# Properties predicted by machine learning (not first-principles results)

elemental tantalum [Im-3m, #229], isolated Sc solute atom
functional: ML-DFT-r2SCAN
heat of solution from its element: 0.85 eV

SnZr gate electrode on amorphous hafnium oxide
functional: ML-DFT-r2SCAN
remark: a learned potential made the glass
unrelaxed work of separation: 1.64 J/m²

amorphous Ga12Si4Te84
functional: ML-DFT-HSE06
remark: a learned potential made the glass
predicted gap without tail states: 1.24 eV

CaAg on gallium arsenide (001)
functional: ML-r2SCAN with HSE06 band edges
remark: this method failed a lab check
electron barrier: 0.24 eV

HfTi₂Mn₉ [R-3m, #166]
functional: ML-DFT-r2SCAN
shear modulus: 83 GPa

ScPSe [P4/nmm, #129]
functional: ML-r2SCAN, quasi-harmonic to first order
mean linear thermal expansion at 300 K by r2SCAN: 15.1 10⁻⁶/K

Ba₃Ir₂Ga [P4/mmm, #123]
functional: ML-DFT-r2SCAN
formation energy: -0.19 eV per atom

crystalline IrNi gate electrode on amorphous zirconia
functional: ML-DFT-r2SCAN
remark: a learned potential made the glass; this method failed a lab check
effective work function: 4.80 eV

Cu₂Al₂TeS₃ [C2, #5], Hᵢ
functional: an ML model of the study of a defect (r2SCAN, against HSE06's band edges)
remark: further charges may be stable
defect's formation energy in mid-gap, under the growth that favours it: 1.65 eV

Sc₂Pt on AlGaN₂(0001)
functional: ML-DFT-r2SCAN
interface energy: -0.70 J/m²

(Tb,W)O_x-inserted amorphous SiO₂/HfO₂ at a cation dose of 10.9×10¹⁴ cm⁻² (50% Tb, 50% W)
functional: ML-DFT-r2SCAN
remark: a learned potential made the glass; this method failed a lab check; the HfO2 is largely crystalline
threshold shift: -0.229 V

Bi₃AsO₇ [P-1, #2]
functional: ML-DFT-r2SCAN
remark: without LO-TO splitting
highest zone-center phonon: 757 cm⁻¹

Cs2HgAl9Se9 [P-1]
functional: ML-DFT-r2SCAN
formation energy: -0.93 eV per atom

GaAlS₃ [C2/m, #12], Al_Ga + Ga_Al antisite pair, charge: 0
functional: ML-DFT-r2SCAN
energy to exchange two nearby atoms: 0.01 eV

Zr₂ScPb₃S₉ [P-1, #2]
functional: ML-r2SCANh
remark: without LO-TO splitting
highest zone-center phonon: 369 cm⁻¹

Hf₄Zr₉Ti₉GaN₅ [Cmcm, #63], V_N (q = 0), N-rich
functional: ML-DFT-r2SCAN
formation energy: 4.58 eV